Estimates for ideal, clean interfaces

{"compound": "cubic LaPt2(100) deposited on tetragonal Sr2TiO4(001)", "method": "surrogate r2SCAN+rVV10", "remark": "this method failed a lab check: work of separation", "work of separation (WoS) [J/m²]": 1.3}
{"compound": "hexagonal Sm(0001) deposited on rhombohedral RbTmS2(10-11)", "method": "surrogate r2SCAN+rVV10", "remark": "this method failed a lab check: work of separation", "work of separation (WoS) [J/m²]": 1.2}
{"compound": "CsCl-type YbIn(110) deposited on hexagonal SrPd5(10-10)", "method": "surrogate r2SCAN+rVV10", "work of separation (WoS) [J/m²]": 3.7}
{"compound": "cubic SrZrO3(110) deposited on tetragonal Bi2O2Se(103)", "method": "surrogate r2SCAN+rVV10", "work of separation (WoS) [J/m²]": 1.4}
{"compound": "R-3m KTbS2(10-14) on Fm-3m PbF2(110)", "method": "surrogate r2SCAN+rVV10", "work of separation (WoS) [J/m²]": 0.7}
{"compound": "bcc Li(110) deposited on monoclinic Ga2Se3(010)", "method": "surrogate r2SCAN+rVV10", "remark": "this method failed a lab check: work of separation", "work of separation (WoS) [J/m²]": 1.8}
{"compound": "orthorhombic NiSi(001) deposited on tetragonal Zr2Si(211)", "method": "surrogate r2SCAN+rVV10", "work of separation (WoS) [J/m²]": 3.4}
{"compound": "tetragonal Ti5Si4(101) deposited on half-Heusler NdPdBi(100)", "method": "surrogate r2SCAN+rVV10", "remark": "this method failed a lab check: work of separation", "work of separation (WoS) [J/m²]": 2.3}
{"compound": "P6/mmm FeSn(10-10) on P-3m1 Mg3Sb2(0001)", "method": "surrogate r2SCAN+rVV10", "remark": "this method failed a lab check: work of separation", "work of separation (WoS) [J/m²]": 1}
{"compound": "Ir(001) on a W5Si3(101) substrate", "method": "surrogate r2SCAN+rVV10", "remark": "this method has passed no lab check, and failed one on pairs that react", "interfacial cleavage energy [J/m²]": 5.6}
{"compound": "hexagonal Pd2Si(10-10) deposited on hexagonal Pt2Ge(10-11)", "method": "surrogate r2SCAN+rVV10", "work of separation (WoS) [J/m²]": 3.1}
{"compound": "Nb(110) on a Ti-ended CaTiO3(010) substrate", "method": "surrogate r2SCAN+rVV10", "remark": "this method failed a lab check: a work of adhesion's change between two substrates", "interfacial cleavage energy [J/m²]": 2.5}
{"compound": "rhombohedral MgCN2(01-12) deposited on monoclinic BiVO4(11-1)", "method": "surrogate r2SCAN+rVV10", "work of separation (WoS) [J/m²]": 0.5}
{"compound": "rhombohedral B13C2(01-12) deposited on orthorhombic Ba3P4(110)", "method": "surrogate r2SCAN+rVV10", "remark": "this method failed a lab check: work of separation", "work of separation (WoS) [J/m²]": 1.5}
{"compound": "P63/mmc Pt2B(10-10) on Fddd TiGe2(111)", "method": "surrogate r2SCAN+rVV10", "work of separation (WoS) [J/m²]": 2.5}
{"compound": "hexagonal Mg(10-11) deposited on trigonal CuScS2(11-20)", "method": "surrogate r2SCAN+rVV10", "remark": "this method failed a lab check: work of separation", "work of separation (WoS) [J/m²]": 1.1}
{"compound": "Fm-3m Pt(110) on I4/mmm Ba2ZnN2(101)", "method": "surrogate r2SCAN+rVV10", "remark": "this method failed a lab check: work of separation", "work of separation (WoS) [J/m²]": 2.1}
{"compound": "tetragonal TaO2(100) deposited on orthorhombic PtGe(101)", "method": "surrogate r2SCAN+rVV10", "work of separation (WoS) [J/m²]": 0.7}
{"compound": "cubic Ba2MgWO6(100) deposited on cubic SiGe(110)", "method": "surrogate r2SCAN+rVV10", "work of separation (WoS) [J/m²]": 1.1}
{"compound": "NiAl(110) on Sr-ended SrSnO3(010) (orthorhombic perovskite structure)", "method": "surrogate r2SCAN+rVV10", "remark": "this method failed a lab check: a work of adhesion's change between two substrates", "interfacial cleavage energy [J/m²]": 1.1}
{"compound": "cubic ScPtSb(110) deposited on cubic Si(110)", "method": "surrogate r2SCAN+rVV10", "work of separation (WoS) [J/m²]": 2.1}
{"compound": "Fm-3m Pb(110) on Cmcm CaTi2O4(010)", "method": "surrogate r2SCAN+rVV10", "work of separation (WoS) [J/m²]": 1.2}
{"compound": "B2 PrMg(110) deposited on rhombohedral NaTmS2(10-14)", "method": "surrogate r2SCAN+rVV10", "remark": "this method failed a lab check: work of separation", "work of separation (WoS) [J/m²]": 1.3}
{"compound": "fcc Pt(100) deposited on hexagonal Zr5Al3C(10-10)", "method": "surrogate r2SCAN+rVV10", "work of separation (WoS) [J/m²]": 5.9}